# Approximate values from a learned model for materials that may not exist

| Crystal | Space group | Theory | Photon energy at which the direct absorption coefficient reaches 1 μm⁻¹ [eV] |
|---|---|---|---|
| Cs3Li3Mg2I10 | Cmc21 | ML-r2SCAN+U+rVV10 shifted to the HSE06 gap | 4.61 |